Estimated by a model fitted to DFT

| crystal | theory | remark | result |
|---|---|---|---|
| Fm-3m LaSe(100) on Fm-3m TaC(100) | surrogate r2SCAN+rVV10 | - | interface separation energy 1.39 J/m^2 |
| I41/amd LuPO4 (100) on top of I4/mmm Bi2O2Te (112) | surrogate r2SCAN+rVV10 | - | interface separation energy 0.69 J/m^2 |
| Ir (001)–SrF2 (110) interface | surrogate r2SCAN+rVV10 | this method failed a lab check: a work of adhesion's change between two substrates | work of interfacial separation per unit area 0.58 J/m^2 |
| Fm-3m Ag (111) on top of P6/mmm YCu5 (10-10) | surrogate r2SCAN+rVV10 | - | interface separation energy 2.36 J/m^2 |
| Fddd RuGa2 (111) on top of P-3m1 ThCu2P2 (10-11) | surrogate r2SCAN+rVV10 | - | interface separation energy 1.55 J/m^2 |
| Fm-3m Al (110) on top of P63/mmc Co (10-11) | surrogate r2SCAN+rVV10 | - | interface separation energy 3.64 J/m^2 |
| P63/mmc C(0001) on I4/mcm Ir3Si(001) | surrogate r2SCAN+rVV10 | - | interface separation energy 0.54 J/m^2 |
| Pm-3n W (100) on top of Pm-3m ScPd3 (100) | surrogate r2SCAN+rVV10 | - | interface separation energy 4.4 J/m^2 |
| R-3 CrI3(0001) on P63/mmc Al5C3N(0001) | surrogate r2SCAN+rVV10 | - | interface separation energy 0.43 J/m^2 |
| Fm-3m KCl (110) on top of F-43m ZnSe (110) | surrogate r2SCAN+rVV10 | - | interface separation energy 0.31 J/m^2 |
| P63/mmc PtSn (10-11) on top of Fm-3m Co2FeAl (100) | surrogate r2SCAN+rVV10 | - | interface separation energy 3.35 J/m^2 |
| P63/mmc Nb4AlC3 (0001) on top of Pm-3m LaB6 (111) | surrogate r2SCAN+rVV10 | - | interface separation energy 2.99 J/m^2 |
| I4/mmm ZrH2 (101) on top of Pm-3m YPt3 (110) | surrogate r2SCAN+rVV10 | - | interface separation energy 3.68 J/m^2 |
| I4/mmm In(001) on R-3m PtCoO2(11-20) | surrogate r2SCAN+rVV10 | - | interface separation energy 2.11 J/m^2 |
| Pbcn Rh2S3 (100) on top of I4/mmm BaO2 (001) | surrogate r2SCAN+rVV10 | - | interface separation energy 0.55 J/m^2 |
| Aem2 Ta3S2(010) on R3c ZnSnO3(11-20) | surrogate r2SCAN+rVV10 | this method failed a lab check: work of separation | interface separation energy 1.28 J/m^2 |